| compound | symmetry | system | method | remark | result |
|---|---|---|---|---|---|
| AlGaFe19Co19N10 | P3m1, no. 156 | (11-21) face | an ML model of the study of adsorption in HSE06 (starting from r²SCAN's structures) | - | E_ads(Cl) from HSE06 -1.66 eV |
| Li3YPd2 | P-3m1, no. 164 | (10-13) face | ML-r2SCAN | - | γ_surf 0.86 J/m^2 |
| Zn3Hg3Ge6As13P | Cc, no. 9 | Hg-on-Ge antisite defect, in the growth that favours it most | ML-r²SCAN with HSE06 band edges | further charges may be stable | formation energy (EF = Eg/2) 1.01 eV |
| tetragonal InGaAs2(001) [zincblende (100)] on top of cubic CaO(100) | - | - | ML-r²SCAN+rVV10 with HSE06 band edges | - | band offset VBM(InGaAs2) − VBM(CaO) 2.73 eV |
| CeGeSn | P63mc, no. 186 | - | ML-r2SCAN | - | ΔEf -0.64 eV atom⁻¹ |
| BaSi6ON8 | Imm2, no. 44 | K incorporated on the Ba sublattice | ML-HSE06 | further charges may be stable | (0/1−) thermodynamic transition level above the valence band edge 0.67 eV |
| Sn2VO3(BO3) | P-1, no. 2 | vacancy on the O sublattice | ML-r²SCAN with HSE06 band edges | further charges may be stable | (1+/0) thermodynamic transition level above the valence band edge 1.22 eV |
| Rb16Cu7P8Rh | P63/mmc, no. 194 | - | ML-r²SCAN+rVV10 | - | bulk elastic modulus 22.7 GPa |
| SrAg2BiF8 | P-1, no. 2 | - | ML-r²SCAN+U | - | ΔEf -2.44 eV atom⁻¹ |
| LaSb2AsO9 | P21, no. 4 | - | ML-r2SCAN | - | bulk elastic modulus 132 GPa |
| AgCuSb2Se4 | P21/c, no. 14 | - | ML-HSEsol | without LO-TO splitting | highest-frequency Γ mode without LO–TO splitting 220 cm⁻¹ |
| a-B0.74Mg0.26O1.37 | - | - | ML-r²SCAN+rVV10 | a learned potential made the glass | density (d) 2.26 g/cm3 |